Values estimated by a neural network for known or invented materials (not first-principles results):

formula	space group	method	electron effective mass m* [m0]
NaDySnSe₄	Pm	ML-r²SCAN+rVV10	0.36
Cd₂(SO₄)(OH)₂	C2/c	ML-r2SCAN meta-GGA	0.43
Ag3ZnF8	Cm	ML-r2SCAN meta-GGA	9.9
FrIn₅S₈	C2/m	ML-HSE06 with spin–orbit coupling	0.219
KAgPuTe3	Cmcm	ML-r2SCAN meta-GGA	6.2
CuTlF₅	C2/c	ML-r²SCAN+rVV10	0.93
Sr₁₀Ca₅WMo₄O₃₀	P-1	ML-r2SCAN meta-GGA	1.67
C₁₃H₁₇Cl₂NO	P2₁	ML-r²SCAN+rVV10	6.7